Within ML-DFT-r2SCAN, VMnPd14 (P4/mmm, no. 123) is found to have a vibrational free energy (298 K) of -30 meV/atom.